Machine-learning estimates, not calculations

| Crystal | Space group | System | Theory | Remark | Result |
|---|---|---|---|---|---|
| β-Ga2O3 | C2/m | single Al atom replacing Ga and a single Nb atom replacing Ga on neighbouring sites | ML-predicted HSE06 | - | binding energy of the 0 complex 0.01 eV |
| HfZrO4 | Pc | titanium atom occupying a hafnium site beside antimony replacing a zirconium atom, an ordered alloy | ML-HSE06 | - | Fermi-level-dependent binding energy at the conduction band's bottom -0.25 eV |
| hexagonal GaN | - | iron atom occupying a gallium site next to an extra, interstitial cobalt atom | ML-estimated HSE06 | - | fixed-charge binding energy (q = +2) 0.37 eV |
| quartz-type GeO2 | - | nearest-neighbour configuration of interstitial Mn and a single W atom replacing Ge | ML-predicted HSE06 | - | binding energy of the pair in charge state +2 0.01 eV |
| Si | Fd-3m | Ru migration by the interstitial mechanism, diamond-cubic, charge +1 | ML-HSE06 | - | long-range migration barrier 1.04 eV |
| monoclinic HfO2 | - | interstitial C with charge +2 | ML-predicted r2SCAN | - | migration barrier 1.7 eV |
| 4H-SiC | - | nearest-neighbor pair of tellurium replacing a silicon atom and phosphorus replacing a carbon atom | ML-HSE06 | - | charge-conserving binding energy for P_C(+1) + Te_Si(0) → P_C–Te_Si(+1) 0.34 eV |
| sapphire (Al2O3) | - | Li_Al-Nb_Al complex | ML-HSE06 | - | energy lowering upon pairing, Li_Al(-2) + Nb_Al(+2) → Li_Al–Nb_Al(0) 2.17 eV |
| wurtzite ZnO | - | As_Zn-Sn_Zn pair | ML-HSE06 | - | binding energy for As_Zn(+1) + Sn_Zn(+2) → As_Zn–Sn_Zn(+3) -0.61 eV |
| YF3 | - | Cr on interstitial sites, q = +2, orthorhombic | surrogate r2SCAN | - | rate-limiting migration barrier 1.56 eV |
| monoclinic ZrO2 | - | extra Cr atom between lattice sites as a nearest neighbour of the H interstitial | ML-predicted HSE06 | - | binding energy (positive if they attract) (between neutral defects) 1.88 eV |
| α-quartz SiO2 | - | Sr on Si's site next to interstitial N | ML-estimated HSE06 | - | binding energy (positive if they attract) (Sr_Si(+1) + N_i(+1) → Sr_Si–N_i(+2)) 2.14 eV |
| zinc-blende GaAs | F-43m | nearest-neighbour configuration of the Co interstitial and Ta occupying one Ga site | estimated HSE06 | - | binding energy, neutral complex from neutral partners 0.3 eV |
| 2H-WS2 | - | nearest-neighbor pair of interstitial tungsten and oxygen at a sulfur site | estimated HSE06 | - | binding energy (positive if they attract) (Fermi level at the valence band's top) 0.19 eV |
| hexagonal La2O3 | - | extra, interstitial copper atom beside hafnium on the lanthanum site | ML-HSE06 | - | equilibrium binding energy at the conduction band's bottom 0.56 eV |
| anatase TiO2 | I41/amd | nearest-neighbour configuration of C at an interstitial site and Hf at a site normally held by Ti | ML-predicted HSE06 | - | binding energy for Hf_Ti(0) + C_i(0) → Hf_Ti–C_i(0) 0.12 eV |
| TaN | P-6m2 | Cd hopping via vacancies, WC-type, on N's site, paired with a vacancy of N | ML-r2SCAN | - | rate-limiting migration barrier 4.78 eV |
| bixbyite In2O3 | Ia-3 | first-neighbour pair formed by an empty O lattice site and substitutional S on the O site | ML-estimated HSE06 | shallow levels aren't counted | ε(+4/+2) referenced to the valence band edge 0.95 eV |
| tetragonal SrTiO3 | I4/mcm | C_O-Ca_Sr complex | estimated HSE06 | shallow levels aren't counted | 0/-1 level relative to the VBM 2.74 eV |
| fluorite CaF2 | - | B_Ca substitution next to a Sc_Ca substitution | ML-estimated HSE06 | - | binding energy (positive if they attract) (Fermi level at the conduction band's bottom) 0.75 eV |
| h-BN | P63/mmc | substitutional Ag on the B sublattice paired with the B vacancy | surrogate HSE06 | shallow levels aren't counted | charge transition level (0/-1) below the conduction band minimum 3.81 eV |
| zinc-blende AlAs | - | nearest-neighbor pair of a Mo_Al substitution and Be in place of one Al atom | estimated HSE06 | - | binding energy (positive if they attract) (Be_Al(-1) + Mo_Al(+1) → Be_Al–Mo_Al(0)) 0.43 eV |